These notes report only estimates from a machine-learned model of what the named methods would give, not calculations or measurements. Some random noise has been added.

If you need the interfacial work of separation for a film of Ag(111) on Zr-terminated ZrB<sub>2</sub>(0001) with H at a coverage of 3/4 ML at the interface (remark: not checked against measurements), ML-r²SCAN gives 1.23 J/m2.
With exchange and correlation described by ML-r²SCAN, the relaxed interfacial work of separation for an overlayer of Rh(111) on SrHfO<sub>3</sub>(001) with N at 9.6 atoms per nm² at the buried interface (remark: not checked against measurements) is 0.4 J/m2.
The ML-r²SCAN number for the work of separation (relaxed, with the impurity staying on whichever surface gives the lower energy) of the interface between Ni(111) and baddeleyite-structured HfO<sub>2</sub>(001) containing S at an areal density of 12.6 nm^-2 (remark: not checked against measurements) is 0.1 J/m2.
The interfacial work of separation for TiN(001) on TaSi<sub>2</sub>(10-11) with 0.19 ML of O trapped beneath the film (remark: not checked against measurements), according to ML-r²SCAN, is 0.8 J/m2.
Evaluating the relaxed film-substrate work of separation for W(110) on SrMoO<sub>3</sub>(110) with a sheet density of 1.2e15 S atoms per cm² where the two meet (remark: not checked against measurements) with ML-r²SCAN gives 0.82 J/m2.
We report the ML-r²SCAN work of separation (relaxed, with the impurity staying on whichever surface gives the lower energy) for Co-terminated CoSi(111) covered first with a sheet density of 9.0e14 Al atoms per cm² and then with Sn(100) (remark: not checked against measurements) as about 1.1 J/m2.
Within the ML-r²SCAN approximation, the relaxed interfacial work of separation for YF<sub>3</sub>(010) covered first with 0.40 ML of C and then with Cu(111) (remark: not checked against measurements) takes the value 0.05 J/m2.
For reference, the ML-r²SCAN relaxed film-substrate work of separation for β-silicon nitride-structured Si<sub>3</sub>N<sub>4</sub>(10-10) covered first with 1/4 ML of N and then with Ru(0001) (remark: not checked against measurements) is 1.4 J/m2.
